Task: estimate the ML-hybrid DFT (HSE06) result for the point defect Cl<sub>O</sub> in Ga<sub>7</sub>FeO<sub>12</sub> (gallium iron oxide) (#2) (remark: further charges may be stable).
Answer: (1+/0) CTL above the VBM 3.59 eV

Task: estimate the ML-hybrid DFT (HSE06) result for the point defect W<sub>i</sub> in Y<sub>2</sub>ZrV<sub>2</sub>W<sub>2</sub>O<sub>16</sub> (#1) (remark: further charges may be stable).
Answer: (1+/0) CTL above the VBM 4.08 eV

Task: estimate the ML-hybrid DFT (HSE06) result for Se on S's site in NdCuS2 (P21/c) (remark: further charges may be stable; 4f levels left out).
Answer: (1+/0) CTL above the VBM 0.01 eV

Task: estimate the ML-hybrid DFT (HSE06) result for the point defect Te<sub>As</sub> in orthorhombic As<sub>2</sub>O<sub>5</sub> (remark: further charges may be stable).
Answer: (1+/0) CTL above the VBM 3.25 eV

Task: estimate the ML-hybrid DFT (HSE06) result for La on Ba's site in BaYAgTe3 (Cmcm) (remark: further charges may be stable).
Answer: (1+/0) CTL above the VBM 1.33 eV

Task: estimate the ML-hybrid DFT (HSE06) result for Fe on Mg's site in Mg2SeS (R3m) (remark: further charges may be stable).
Answer: (1+/0) CTL above the VBM 1.07 eV

Q: What does ML-hybrid DFT (HSE06) give for the point defect H<sub>i</sub> in Sr<sub>2</sub>GaGeN (#33) (remark: further charges may be stable)?
A: The (1+/0) CTL above the VBM is 0.50 eV.

Q: What does ML-r2SCAN with HSE06 band edges give for the point defect Hf<sub>Sm</sub> in Sm<sub>2</sub>Hf<sub>2</sub>O<sub>5</sub>S<sub>2</sub> (#139) (remark: further charges may be stable; 4f levels left out)?
A: The (1+/0) CTL above the VBM is 3.15 eV.

Q: What does ML-DD-RSH-CAM give for the point defect V<sub>O</sub> in Sr<sub>2</sub>YGaO<sub>5</sub> (strontium yttrium gallium oxide) (#46) (remark: further charges may be stable)?
A: The (1+/0) CTL above the VBM is 5.18 eV.

Task: estimate the ML-hybrid DFT (HSE06) result for the point defect N<sub>Mn</sub> in Sr<sub>2</sub>MnZrS<sub>5</sub> (strontium manganese zirconium sulfide) (#36) (remark: further charges may be stable).
Answer: (1+/0) CTL above the VBM 1.01 eV

Task: estimate the ML-hybrid DFT (HSE06) result for V on W's site in Zr3WN6 (Iba2) (remark: further charges may be stable).
Answer: (1+/0) CTL above the VBM 0.46 eV

Task: estimate the ML-r2SCAN+rVV10 with HSE06 band edges result for the point defect Sb<sub>Al</sub> in ordered In<sub>0.5</sub>Al<sub>0.5</sub>Sb (#115) (remark: further charges may be stable).
Answer: (1+/0) CTL above the VBM 0.70 eV

Q: What does ML-r2SCAN with HSE06 band edges give for the point defect O<sub>i</sub> in LuTaO<sub>4</sub> (lutetium tantalum oxide) (#88) (remark: further charges may be stable)?
A: The (1+/0) CTL above the VBM is 0.96 eV.

Task: estimate the ML-hybrid DFT (HSE06) result for the point defect Sr<sub>Ag</sub> in ordered In<sub>2.5</sub>Ga<sub>2.5</sub>CuAg<sub>3</sub>O<sub>10</sub> (#5) (remark: further charges may be stable).
Answer: (1+/0) CTL above the VBM 1.73 eV

Task: estimate the ML-DD-RSH-CAM result for vanadium on the Ti site in CaTiGeO<sub>5</sub> (#15) (remark: further charges may be stable).
Answer: (1+/0) CTL above the VBM 2.40 eV

Q: What does ML-hybrid DFT (HSE06) give for the point defect Cd<sub>i</sub> in ordered Cd<sub>0.75</sub>Zn<sub>0.25</sub>S (#215) (remark: further charges may be stable)?
A: The (1+/0) CTL above the VBM is 2.27 eV.

Task: estimate the ML-hybrid DFT (HSE06) result for the point defect V<sub>Se</sub> in Lu<sub>3</sub>ScSe<sub>6</sub> (lutetium scandium selenide) (#148) (remark: further charges may be stable).
Answer: (1+/0) CTL above the VBM 2.06 eV

Task: estimate the ML-r2SCAN with HSE06 band edges result for Se on N's site in BaZrN2 (P4/nmm) (remark: further charges may be stable).
Answer: (1+/0) CTL above the VBM 2.08 eV

Q: What does ML-hybrid DFT (HSE06) give for the point defect Sc<sub>Mg</sub> in MgBeCd<sub>2</sub>Se<sub>4</sub> (magnesium beryllium cadmium selenide) (#121) (remark: further charges may be stable)?
A: The (1+/0) CTL above the VBM is 2.36 eV.

Q: What does ML-hybrid DFT (HSE06) give for interstitial Ga in Ga2S3 (P61) (remark: further charges may be stable)?
A: The (1+/0) CTL above the VBM is 2.08 eV.

Q: What does ML-r2SCAN with HSE06 band edges give for the point defect Ni<sub>Mn</sub> in MnAl<sub>10</sub>O<sub>16</sub> (manganese aluminum oxide) (#160) (remark: further charges may be stable)?
A: The (1+/0) CTL above the VBM is 1.49 eV.

Q: What does ML-DD-RSH-CAM give for the point defect Al<sub>In</sub> in In<sub>2</sub>O<sub>3</sub> (indium oxide) (#167) (remark: further charges may be stable)?
A: The (1+/0) CTL above the VBM is 1.33 eV.

Q: What does ML-DD-RSH-CAM give for the point defect F<sub>O</sub> in Mo<sub>2</sub>O<sub>4</sub>(As<sub>2</sub>O<sub>7</sub>) (#62) (remark: further charges may be stable)?
A: The (1+/0) CTL above the VBM is 3.77 eV.

Q: What does ML-DD-RSH-CAM give for the point defect Te<sub>Bi</sub> in ScTaNbBiO<sub>8</sub> (#15) (remark: further charges may be stable)?
A: The (1+/0) CTL above the VBM is 3.65 eV.